Formula & Method & Remark & Dielectric constant κ (static) \\
\hline
a-Ge15Se45S29Te11 & ML-DFT (r2SCAN) & a learned potential made the glass & 9 \\
a-Sr60Se27S13 & ML-DFT (r2SCAN) & a learned potential made the glass & 14 \\
amorphous Ge55Al35Zr10 oxynitride with 12% N & ML-DFT (r2SCAN) & a learned potential made the glass & 10 \\
amorphous 44.3ZnO–42SnO2–13.6In2O3 (mol%) & ML-DFT (r2SCAN) & a learned potential made the glass & 15 \\
amorphous 80.2ZrO2–13.8Lu2O3–6Ta2O5 (mol%) & ML-DFT (r2SCAN) & a learned potential made the glass & 21 \\
a-Al0.82Si0.15La0.03O0.63N0.63 & ML-DFT (r2SCAN) & a learned potential made the glass & 10 \\
amorphous C95Ti3Si2 at 3.424 g/cm³ & ML-DFT (r2SCAN) & a learned potential made the glass & 11 \\
amorphous 76.5SiO2–9.3B2O3–7.7GeO2–6.6SrO (mol%) & ML-DFT (r2SCAN) & a learned potential made the glass & 4.5 \\
amorphous P50Te3Se47 & ML-DFT (r2SCAN) & a learned potential made the glass & 10 \\
amorphous W75Fe25 oxide & ML-DFT (r2SCAN) & a learned potential made the glass & 11 \\
a-Si0.39Hf0.32Al0.29O0.742N0.742 & ML-DFT (r2SCAN) & a learned potential made the glass & 13 \\
amorphous 65ZnO–23SiO2–12HfO2 (mol%) & ML-DFT (r2SCAN) & a learned potential made the glass & 11 \\
amorphous 83.5Ga2O3–7.3SiO2–9.2SrO (mol%) & ML-DFT (r2SCAN) & a learned potential made the glass & 11 \\
amorphous 77.3SiO2–22.7P2O5 (mol%) & ML-DFT (r2SCAN) & a learned potential made the glass & 4.2 \\
a-Si0.65Zn0.21B0.07Al0.07O1.147N0.382 & ML-DFT (r2SCAN) & a learned potential made the glass & 6.5 \\
amorphous Y51Ba49 oxynitride with 10% N & ML-DFT (r2SCAN) & a learned potential made the glass & 18 \\
amorphous La61Fe21Mo18 oxide & ML-DFT (r2SCAN) & a learned potential made the glass & 21 \\
amorphous Ti54Pd30Sn16 oxide & ML-DFT (r2SCAN) & a learned potential made the glass & 23 \\
amorphous S54Cu46 oxide & ML-DFT (r2SCAN) & a learned potential made the glass & 8 \\
a-Ge34S28Nb21Se17 & ML-DFT (r2SCAN) & a learned potential made the glass & 18 \\
a-Si17Al10Se73 & ML-DFT (r2SCAN) & a learned potential made the glass & 6.9 \\
a-Ge32Se64As4 & ML-DFT (r2SCAN) & a learned potential made the glass & 9 \\
amorphous Zr66Te34 oxide & ML-DFT (r2SCAN) & a learned potential made the glass & 20 \\
amorphous 32.5La2O3–50.3ZrO2–17.2HfO2 (mol%) & ML-DFT (r2SCAN) & a learned potential made the glass & 24 \\
amorphous 76Al2O3–16.3Ta2O5–7.7HfO2 (mol%) & ML-DFT (r2SCAN) & a learned potential made the glass & 11 \\
amorphous 55B2O3–37.2SiO2–7.8ZrO2 (mol%) & ML-DFT (r2SCAN) & a learned potential made the glass & 4.0 \\
amorphous Co3Se86Te11 & ML-DFT (r2SCAN) & a learned potential made the glass & 11 \\
amorphous 71.6SnO2–13.6In2O3–14.8MgO (mol%) & ML-DFT (r2SCAN) & a learned potential made the glass & 15 \\
amorphous 51GeO2–44.8SrO–4.2P2O5 (mol%) & ML-DFT (r2SCAN) & a learned potential made the glass & 10 \\
amorphous 55.1TiO2–24.6Ta2O5–20.3Nb2O5 (mol%) & ML-DFT (r2SCAN) & a learned potential made the glass & 24 \\
amorphous Hf46Al25Sc19Si10 oxide & ML-DFT (r2SCAN) & a learned potential made the glass & 15 \\
a-Ge55As17Se28 & ML-DFT (r2SCAN) & a learned potential made the glass & 21 \\